1. a-Se-Ge-S-Sb (31 at.% Ge, 30 at.% S and 7 at.% Sb, balance Se): ML-r2SCAN+D3 (remark: a learned potential made the glass) ΔE_f -0.2 eV/atom
2. h-BN monolayer supported on CoSi2(111): ML-r2SCAN+rVV10 with HSE06 band edges (remark: this method failed a lab check) n-type Schottky barrier 3.8 eV
3. InHfSbS5 in Cm, Sb vacancy: ML-HSE06 (remark: further charges may be stable) acceptor ionization energy (0/1−) 0.4 eV
4. CaTiO3(010) (Pnma) on top of AlGaN2(100) (Pmc21) [wurtzite (11-20)]: ML-r2SCAN+rVV10 with HSE06 band edges hole barrier from CaTiO3 into AlGaN2 -1.1 eV
5. eta-carbide W4Ni2C: ML-r2SCAN intrinsic resistivity at 300 K 50 μΩ·cm
6. interface between crystalline Y3PbC4 and a-HfO2: ML-r2SCAN (remark: a learned potential made the glass; this method failed a lab check) effective gate work function φ_m,eff 3.5 eV
7. Ca2Nb2Co2Si7 in P4/nmm, no. 129: ML-PBEsol G 74 GPa
8. MgY2Se2S2 in Pnma, no. 62: ML-r2SCAN+rVV10 G 28 GPa